Estimates for ideal, clean interfaces

compound, method, remark, result
LuMg(100)/SrZn2As2(10-11) stack, surrogate r2SCAN+rVV10, this method failed a lab check: work of separation, ideal work of separation (W_sep) 1.94 J m⁻²
P6422 TaSi2(10-10) on Pnma BaBr2(101), surrogate r2SCAN+rVV10, this method failed a lab check: work of separation, ideal work of separation (W_sep) 0.88 J m⁻²
cubic La(111)/TiC(100) stack, surrogate r2SCAN+rVV10, -, ideal work of separation (W_sep) 2.51 J m⁻²
Pb(100)/YZn(100) stack, surrogate r2SCAN+rVV10, -, ideal work of separation (W_sep) 2.2 J m⁻²
NbAs2(20-1)/Hf(10-10) stack, surrogate r2SCAN+rVV10, -, ideal work of separation (W_sep) 3.71 J m⁻²
Mo5Si3(100)/fcc Co(111) stack, surrogate r2SCAN+rVV10, -, ideal work of separation (W_sep) 4.54 J m⁻²
NbGa3(101)/HfB12(111) stack, surrogate r2SCAN+rVV10, -, ideal work of separation (W_sep) 4 J m⁻²
Ni2In3(01-11)/CuAl(11-2) stack, surrogate r2SCAN+rVV10, -, ideal work of separation (W_sep) 2.25 J m⁻²
SrTiO3(110)/SiS2(010) stack, surrogate r2SCAN+rVV10, -, ideal work of separation (W_sep) 0.24 J m⁻²
ZrH2(101)/Ni3P(100) stack, surrogate r2SCAN+rVV10, -, ideal work of separation (W_sep) 2.81 J m⁻²
Fd-3m HfW2(100) on Fm-3m Ir2P(100), surrogate r2SCAN+rVV10, -, ideal work of separation (W_sep) 6.47 J m⁻²
P4/mmm Sr2Nb5O9(001) on P-6m2 WC(10-10), surrogate r2SCAN+rVV10, -, ideal work of separation (W_sep) 3.09 J m⁻²
Cu(110)/Sr2Sn(100) stack, surrogate r2SCAN+rVV10, this method failed a lab check: work of separation, ideal work of separation (W_sep) 1.56 J m⁻²
Ta(110)/andalusite-type Al2SiO5(101), surrogate r2SCAN+rVV10, this method failed a lab check: a work of adhesion's change between two substrates, separation work 1.57 J m⁻²
FeNi3(111)/RuAl(110) stack, surrogate r2SCAN+rVV10, -, ideal work of separation (W_sep) 4.43 J m⁻²
Fd-3m LaRu2(111) on Im-3m Nb(110), surrogate r2SCAN+rVV10, -, ideal work of separation (W_sep) 2.95 J m⁻²